A fitted model's guesses (not calculations):

ML-r²SCAN+rVV10 predicts that Ga3ScO6 (P-1) has a formation energy of -2.6 eV per atom.
ML-r²SCAN+rVV10 predicts that the (01-12) surface of ZrTi2AlGa5C4 (R3) has a surface energy of 1.5 J/m².
ML-r²SCAN with hybrid band edges predicts that a film of Al0.5Ti0.5O1.5N0.17 on germanium (remark: a learned potential made the glass; this method failed a lab check) has an electron barrier of 1.4 eV.
ML-DFT-HSE06 gives Gd3VGaIO11 (Cmcm) a predicted band gap of 3.6 eV.